Surrogate-model predictions for materials that may not exist (not first-principles results)

formula  space group  system  method  result
ZnGeSb2(100) slab  P21/c  -  ML-RPBE  adsorption energy of H by RPBE 0.54 eV
Ta5Ru3 intermetallic  R-3m  (11-26) face  ML-RPBE  adsorption energy of H by RPBE -0.78 eV
SrPt3Cu2 intermetallic  P6/mmm  (11-21) face  ML-r2SCAN  adsorption energy of OH by r2SCAN -0.74 eV
Zn4MnNi intermetallic  I422  (101) face  ML-r2SCAN  adsorption energy of H by r2SCAN -0.33 eV